dithallium trisulfide [No. 9] / ML-r2SCAN+rVV10 / T_Debye 124 K
Zn4Cu4Ba3 [No. 71] / ML-DFT-r2SCAN / T_Debye 159 K
TiMnSn2As2Ru2 [No. 25] / ML-DFT-r2SCAN / T_Debye 344 K
In2SnIr3 [I4/mmm] / ML-DFT-r2SCAN / T_Debye 275 K
As2P13 [P-1] / ML-r2SCAN+rVV10 / T_Debye 290 K
Cd6Zn2Cl4OF10 [No. 5] / ML-r2SCAN+rVV10 / T_Debye 254 K
MgSb2F12 [P-1] / ML-r2SCAN+U+rVV10 / T_Debye 310 K
CrSe3 [P21/m] / ML-r2SCAN+rVV10 / T_Debye 194 K
SnPt2BaSb [No. 11] / ML-DFT-r2SCAN / T_Debye 184 K
zinc diarsenide [No. 164] / ML-DFT-r2SCAN / T_Debye 245 K
Cr2ScK3S6 [No. 12] / ML-DFT-r2SCAN / T_Debye 410 K
Al4MnLa [No. 63] / ML-DFT-r2SCAN / T_Debye 428 K
Cd7Al8MgF48 [No. 148] / ML-r2SCAN+U / T_Debye 356 K
AgSnIn10S16 [P-4m2] / ML-DFT-r2SCAN / T_Debye 226 K
LiGaS2O8 [No. 12] / ML-DFT-r2SCAN / T_Debye 523 K
Zn2NiBa8 [No. 12] / ML-DFT-r2SCAN / T_Debye 102 K
NiSc3Ge3 [No. 12] / ML-DFT-r2SCAN / T_Debye 440 K
AlAuY [No. 62] / ML-DFT-r2SCAN / T_Debye 297 K
yttrium tungstate [No. 70] / ML-DFT-r2SCAN / T_Debye 322 K
Re2TaPu [No. 31] / ML-DFT-r2SCAN / T_Debye 229 K
AgRh2Pd [No. 166] / ML-DFT-r2SCAN / T_Debye 342 K
Ag2PdLa8 [No. 12] / ML-DFT-r2SCAN / T_Debye 149 K
BiCs3Te3 [No. 15] / ML-r2SCAN+rVV10 / T_Debye 102 K
Hg7GeAs16 [No. 4] / ML-r2SCAN+rVV10 / T_Debye 174 K